Estimated by a model fitted to DFT

ML-predicted r²SCAN+rVV10 predicts that Pm-3m NdZn(100) on P63mc CdSe(10-10) (remark: this method failed a lab check: work of separation) has a separation work of 1.63 J m⁻².

ML-predicted r²SCAN+rVV10 gives monoclinic As2S3(010)/cubic Ca3SnO(110) a separation work of 1.34 J m⁻².

ML-predicted r²SCAN+rVV10 gives cubic ScSb(100)/cubic Ni3Si(111) a separation work of 2.28 J m⁻².

ML-predicted r²SCAN+rVV10 gives cubic SmRh(111)/cubic CaF2(111) (remark: this method failed a lab check: work of separation) a separation work of 0.77 J m⁻².

ML-predicted r²SCAN+rVV10 gives hexagonal Ti3SiC2(0001)/tetragonal Sr3Ti2O7(001) (remark: this method failed a lab check: work of separation) a separation work of 1.92 J m⁻².

ML-predicted r²SCAN+rVV10 gives rhombohedral InF3(10-14)/orthorhombic GdAlO3(100) a separation work of 3.11 J m⁻².

ML-predicted r²SCAN+rVV10 gives cubic Mo3Si(111)/cubic Tl2PtCl6(111) (remark: this method failed a lab check: work of separation) a separation work of 2.08 J m⁻².

ML-predicted r²SCAN+rVV10 predicts that hexagonal Nb2AlC(0001)/hexagonal Nd(0001) has a separation work of 3.06 J m⁻².